Approximate values from a learned model for materials that may not exist.

an ML model of a dielectric-dependent hybrid + SOC run on junction between β-Al1.25In0.25Ga0.5O3 and β-In0.25Ga1.75O3, coherently strained to (001)-oriented β-Al0.5In0.5GaO3 (remark: this method failed a lab check) finished: conduction band offset of β-In0.25Ga1.75O3 with respect to β-Al1.25In0.25Ga0.5O3 = -0.8 eV